Estimates from a network trained on simulations (not first-principles results).

ML-r2SCAN+rVV10 predicts that Ba₆S₅F (space group No. 12) has an estimated energy band gap of 0.00 eV.